The following values are all machine-learning estimates of the named functional's results, rather than calculations or measurements. Some random noise has been added.

Modelling Au(001) on IrO2(110) (rutile structure) with a sheet density of 8.8e14 F atoms per cm² trapped beneath the film (remark: this method has passed no lab check, and failed one on pairs that react) with estimated r2SCAN+rVV10, one finds that the interfacial work of separation (both surfaces relaxed, impurity retained by the one that binds it more strongly) is 2.3 J/m2.
The interfacial work of separation for β-YF3-type YF3(001) coated with Pb(001), with O at a coverage of 1 ML at the boundary (remark: not checked against measurements), according to estimated r2SCAN, is about 0.9 J/m2.
Checked the estimated r2SCAN+rVV10 relaxed work of adhesion for the In(101)/Al-ended V2AlC(0001) (211 MAX structure) junction incorporating P impurities at 3.1e14 cm⁻² (remark: this method has passed no lab check, and failed one on pairs that react) and got about 1.0 J/m2.
Applied to WO3(001) (monoclinic tungsten trioxide structure) covered first with S at 10.2 atoms per nm² and then with Pt(001) (remark: not checked against measurements), estimated r2SCAN gives the relaxed separation energy per unit area as 0.04 J/m2.
Estimated r2SCAN predicts the relaxed interfacial work of separation for the Ru(0001)/SnO2(110) (rutile structure) interface with B at an areal density of 10.9 nm^-2 (remark: not checked against measurements) to be about 2.2 J/m2.
Here the relaxed work of separation for Ir(001) on rutile-type IrO2(101) with S at a dose of 1.3e15 cm^-2 where the two meet (remark: this method has passed no lab check, and failed one on pairs that react) is given by estimated r2SCAN+rVV10 as 0.9 J/m².
[estimated r2SCAN+rVV10] The relaxed work of separation (impurity left on the energetically preferred surface) for the Ni(111)-on-Pt-ended delafossite-type PtCoO2(0001) interface carrying 1.3e15 atoms/cm² of B (remark: this method has passed no lab check, and failed one on pairs that react) is 5.32 J/m2.
The short answer is that the estimated r2SCAN relaxed separation work for the Al3Sc(111)/Ta2C(0001) (anti-CdI2 structure) junction incorporating 6.5 atoms/nm² of Al (remark: not checked against measurements) is 2.4 J/m2.
